Approximate values: calculated results with some random noise added.

Density functional theory with approximate r2SCAN puts the upper limit of the migration energy for three-dimensional diffusion for the Ti–vacancy pair moving on the Hf sublattice in orthorhombic hafnium oxide (HfO2) (Pca2_1, polar orthorhombic, 4- charge state) at about 4.7 eV.
For the Ti–vacancy pair moving on the La sublattice in trigonal lanthanum oxide (La2O3) (P-3m1, hexagonal, 2- charge state), approximate r2SCAN gives the upper limit of the migration energy for three-dimensional diffusion as 3.27 eV.
The approximate r2SCAN number for the upper limit of the migration energy for three-dimensional diffusion of K migration by the interstitial mechanism in HfO2 (P21/c, monoclinic, charge +1) is 2.9 eV.
If you need the diffusion barrier in the (0 1 0) plane (upper limit) for migration of the La interstitial in monoclinic hafnium zirconium oxide (HfZrO4) (Pc, ordered ferroelectric, 3+ charge state) (remark: r2SCAN's barrier changed by -0.43 eV from the smaller supercell to the larger, so it may not be converged in the cell's size; In r2SCAN a form with the displaced host atom further from the guest, or the host further rearranged, lies up to 0.4 eV below the lowest compact form; The r2SCAN search in 96 sites also met a path whose top is at only about 2.9 eV; The lowest form's or the saddle's largest moves, in the smaller cell and then in HSE06, add up to over 0.8 Å, so HSE06's value is less sure), approximate r2SCAN gives 3.9 eV.
The table lists the approximate r2SCAN upper limit of the migration energy for three-dimensional diffusion for migration of the C interstitial in trigonal lanthanum oxide (La2O3) (P-3m1, hexagonal, 2- charge state) as 2.5 eV.
The upper limit of the migration energy for three-dimensional diffusion for migration of the Br interstitial in hexagonal SiC (P6_3mc, 4H, 1- charge state), according to approximate r2SCAN, is about 1.80 eV.
